Surrogate-model predictions

| crystal | space group | case | functional | migration barrier [eV] |
|---|---|---|---|---|
| α-quartz silica | - | migration of the Fe interstitial, net charge 0 | ML-estimated hybrid DFT (HSE06) | 0.24 |
| SiGe | F-43m | S migration by the interstitial mechanism, ordered zinc-blende, charge +1 | surrogate DFT (r2SCAN) | 1.3 |
| AlAs (aluminum arsenide) | - | migration of the Si interstitial, doubly negative | estimated DFT (r2SCAN) | 0.94 |
| polar orthorhombic hafnia | - | migration of the I interstitial, singly positive | estimated DFT (r2SCAN) | 1.18 |
| fluorite-type calcium fluoride | - | F-vacancy-assisted migration of F-site Ga, net charge +5 | ML-predicted DFT (r2SCAN) | 2.48 |
| garnet YAG | - | migration of the Mo interstitial, triply positive | ML-predicted DFT (r2SCAN) | 1.37 |
| hexagonal lanthana | - | migration of the C interstitial, doubly positive | estimated DFT (r2SCAN) | 1.44 |
| θ-aluminum oxide | - | migration of the Ru interstitial, net charge 0 | ML-hybrid DFT (HSE06) | 0.64 |
| C54 titanium disilicide | - | Ti-vacancy-assisted migration of Ti-site P | ML-predicted DFT (r2SCAN) | 3.5 |
| 4H-silicon carbide | - | Si-vacancy-assisted migration of Si-site Ta, singly negative | ML-estimated DFT (r2SCAN) | 4.31 |
| ZnS | F-43m | Al migration by the vacancy mechanism, zinc-blende, on Zn's site, paired with a vacancy of Zn, charge -1 | surrogate hybrid DFT (HSE06) | 1.73 |
| HfSiO4 | I41/amd | Ru migration by the interstitial mechanism, zircon-type, charge 0 | ML-estimated DFT (r2SCAN) | 1.1 |
| zircon-type ZrSiO4 | - | migration of the Ga interstitial, singly positive | ML-DFT (r2SCAN) | 0.21 |
| bixbyite yttria | - | migration of the Ti interstitial, triply positive | surrogate DFT (r2SCAN) | 1.99 |
| Ge (germanium) | - | Ge-vacancy-assisted migration of Ge-site Re, doubly negative | surrogate DFT (r2SCAN) | 1.46 |
| ZrO2 | P42/nmc | Co migration by the interstitial mechanism, tetragonal, charge +1 | ML-DFT (r2SCAN) | 1.99 |